Estimates for ideal, clean interfaces

Fd-3m ZrW2(110) on Cmcm Pd3S(001) was studied in ML-r²SCAN+rVV10, where its work of interfacial separation equals 4.97 J/m^2.
C2/m TaTe2(20-1) on P4/nmm WO3(001) was studied in ML-r²SCAN+rVV10 (remark: this method failed a lab check: work of separation), where its work of interfacial separation equals 0.24 J/m^2.
CuAu$_{3}$(100)/BaZrO$_{3}$(100) was studied in ML-r²SCAN+rVV10 (remark: this method failed a lab check: work of separation), where its work of interfacial separation equals 1.51 J/m^2.
La$_{2}$Zr$_{2}$O$_{7}$(110)/cubic ZnS(110) was studied in ML-r²SCAN+rVV10, where its work of interfacial separation equals 0.78 J/m^2.
Within ML-r²SCAN+rVV10, Sc(0001) deposited on polar orthorhombic hafnia-type HfO$_{2}$(110) (remark: this method failed a lab check: a work of adhesion's change between two substrates) is found to have a work of separation (WoS) of 2.32 J/m^2.
Ni(100)/Si(100) was studied in ML-r²SCAN+rVV10 (remark: this method failed a lab check: work of separation), where its work of interfacial separation equals 3.8 J/m^2.
CrB(111)/AgLaOS(001) was studied in ML-r²SCAN+rVV10 (remark: this method failed a lab check: work of separation), where its work of interfacial separation equals 1.71 J/m^2.
V(100)/NiSb(10-11) was studied in ML-r²SCAN+rVV10, where its work of interfacial separation equals 3.87 J/m^2.
AlGaN$_{2}$(010) [wurtzite (10-10)]/Mg$_{2}$NF(101) was studied in ML-r²SCAN+rVV10, where its work of interfacial separation equals 1.38 J/m^2.
C2/m Ni3Sn4(001) on P43212 Cu2S(101) was studied in ML-r²SCAN+rVV10 (remark: this method failed a lab check: work of separation), where its work of interfacial separation equals 1.19 J/m^2.
Within ML-r²SCAN+rVV10, Sr$_{3}$BiN(110)/InGaAs$_{2}$(100) [zincblende (110)] is found to have a work of interfacial separation of 0.8 J/m^2.
Ga(010) deposited on Ti-terminated TiB$_{2}$(0001) was studied in ML-r²SCAN+rVV10 (remark: this method has passed no lab check, and failed one on pairs that react), where its work of separation (WoS) equals 4.01 J/m^2.